Estimated by a model fitted to DFT

Crystal; Functional; Work of separation [J/m²]
P3121 BiPO4(10-10) on R-3c AlF3(10-14); surrogate r²SCAN+rVV10; 1.1
RbHoO2(0001) covered by KCuO2(110); surrogate r²SCAN+rVV10; 0.65